Rough figures, taken from calculations and perturbed at random.

When the F(O)–Ge(Zr) center in monoclinic ZrO2 is treated with approximate DFT-HSE06, the association energy (isolated defects minus complex) for neutral pair from neutral constituents is about 1.30 eV.
Approximate DFT-HSE06 puts the association energy (isolated defects minus complex) for neutral pair from neutral constituents for the F(O)–La(Zr) center in baddeleyite (ZrO2) at 4.4 eV.
In approximate DFT-HSE06, the association energy (isolated defects minus complex) for neutral pair from neutral constituents associated with the Ca(Ga)–H(i) center in beta-Ga2O3 is about 4.5 eV.
For a vacancy of Hf next to interstitial H in monoclinic HfO2 (P21/c) (remark: the host may rearrange around v_Hf–H_i(0); the host may rearrange around v_Hf(0)), we find the approximate DFT-HSE06 association energy (isolated defects minus complex) for neutral pair from neutral constituents to be about 5.27 eV.
At the approximate DFT-HSE06 level, the association energy (isolated defects minus complex) for neutral pair from neutral constituents for the Te(Sb)–Zn(Ga) center in GaSb is about 1.16 eV.
For reference, the approximate DFT-HSE06 association energy (isolated defects minus complex) for neutral pair from neutral constituents for the Ca(Al)–Si(Al) center in AlN is 4.8 eV.
Approximate DFT-HSE06 | the Mg(B)–Mg(B) center in zinc-blende BN | association energy (isolated defects minus complex) for neutral pair from neutral constituents | 0.60 eV
For a system consisting of the As(Si)–P(Si) center in 4H-SiC (P6_3mc), the approximate DFT-HSE06 association energy (isolated defects minus complex) for neutral pair from neutral constituents is about -0.12 eV.
